Properties predicted by machine learning for possibly hypothetical materials:

Crystal; Method; Remark; Ideal work of separation [J m-2]
TiN (100)/AgInTe2 (001), coincidence cell 2; ML-r2SCAN+rVV10; this method failed a lab check; 0.83
Ru (10-10)/Ag3Sn (001); ML-r2SCAN+rVV10; this method failed a lab check; 3.11
YNi2 (100)/NbFeSb (110); ML-r2SCAN+rVV10; this method failed a lab check; 3.24
Ag (100)/GdNbO4 (010); ML-r2SCAN+rVV10; this method failed a lab check; 0.61
tetragonal GeO2 (100)/Ta5N6 (0001); ML-r2SCAN+rVV10; this method failed a lab check; 2.58
SrF2 (110)/hexagonal BN (0001); ML-r2SCAN+rVV10; this method failed a lab check; 0.30
Fe (100)/Sb2Te2Se (0001); ML-r2SCAN+rVV10; this method failed a lab check; 1.48
Ta3N5 (001)/TiSi2 (021) (Cmcm), coincidence cell 3; ML-r2SCAN+rVV10; this method failed a lab check; 1.87
Pbcn W2C(101) on Cmc21 SrBi2Ta2O9(100); ML-r2SCAN+rVV10; this method failed a lab check; 3.15
Pbcn CaB2O4(001) on F-43m ZnTe(111)B; ML-r2SCAN+rVV10; this method failed a lab check; 0.50
SrTiN2 (001)/GaAs (111)B; ML-r2SCAN+rVV10; this method failed a lab check; 1.36
Al (100)/Ba2Bi2O5 (10-1); ML-r2SCAN+rVV10; this method failed a lab check; 1.11
YPd3 (110)/Ca3SnO (110); ML-r2SCAN+rVV10; this method failed a lab check; 2.26
Immm Nb3B4(001) on Cmc21 Zn2PN3(100); ML-r2SCAN+rVV10; this method failed a lab check; 2.76
Pt2Si (112)/cubic GaN (100); ML-r2SCAN+rVV10; this method failed a lab check; 3.39
YB2 (10-11)/V3B2 (100); ML-r2SCAN+rVV10; this method failed a lab check; 4.00
AlAs (110)/K2PdCl4 (100); ML-r2SCAN+rVV10; this method failed a lab check; 0.16
Pm-3m LaZn(110) on P3121 GeO2(10-10); ML-r2SCAN+rVV10; this method failed a lab check; 3.29
I4/mmm TiAl3(112) on R3c ZnSnO3(11-20); ML-r2SCAN+rVV10; this method failed a lab check; 2.96
Fm-3m RbBr(110) on F-43m AlAs(110); ML-r2SCAN+rVV10; this method failed a lab check; 0.35
Fdd2 Ag2O3(110) on Pmn21 Ag3PS4(100); ML-r2SCAN+rVV10; this method failed a lab check; 1.57
Lu2Ti2O7 (110)/Zr2Si (101); ML-r2SCAN+rVV10; this method failed a lab check; 1.89
Cu2GeS3 (010)/Ge (110), coincidence cell 2; ML-r2SCAN+rVV10; this method failed a lab check; 1.62
NaF (100)/BaSi2O5 (100); ML-r2SCAN+rVV10; this method failed a lab check; 0.36